compound & space group & theory & result \\
\hline
Al16Ba7CdO32 & P1, triclinic & ML-r2SCAN, averaged at 300 K, over all directions & average hole effective mass 12.3 m_e \\
F6Fr2NaY & Fm-3m, cubic & ML-DFT-r2SCAN & m_h* 8.7 m_e \\
SrCa2Sb2 & P-3m1 & ML-HSE06 with spin-orbit coupling where it matters, averaged at 300 K, over all directions & average effective mass of holes with the HSE06 hybrid functional 0.64 m_e \\
Al3RhSe6 & R-3 & ML-DFT-r2SCAN & m_h* 0.94 m_e \\
Ge5Sn12 & Fd-3m, cubic & ML-DFT-r2SCAN & m_h* 0.35 m_e \\
Na2S6Sb2Ti & C2/m, monoclinic & ML-r2SCAN+rVV10 & m_h* 0.34 m_e \\
Be4O5Zn & P21, monoclinic & ML-DFT-r2SCAN & m_h* 2.32 m_e \\
Li6CaI8 & Fm-3m & ML-r2SCAN+rVV10 & m_h* 1.25 m_e \\
F12KMo2NaRb2 & P-1, triclinic & ML-r2SCAN+U+rVV10 & m_h* 27.0 m_e \\
SrLaReN4 & P21/m & ML-DFT-r2SCAN & m_h* 4.0 m_e \\
As11Pr3Si6 & P63/m, hexagonal & ML-DFT-r2SCAN & m_h* 0.63 m_e \\
AlLi2S4Y & I-42m, tetragonal & an ML model of a calculation of effective masses (r2SCAN on HSE06's structure, without spin-orbit coupling) & average hole effective mass 0.87 m_e \\
Cs2TlAsF6 & Fm-3m & ML-DFT-r2SCAN & m_h* 0.35 m_e \\
Cs2Gd5Sm5Te16 & C2/m, monoclinic & ML-r2SCAN+rVV10 & m_h* 0.64 m_e \\
Mg6Sb3As & C2 & ML-r2SCAN+rVV10 & m_h* 0.56 m_e \\
Cs2Se4Te & C2/m, monoclinic & ML-r2SCAN+rVV10 & m_h* 0.83 m_e \\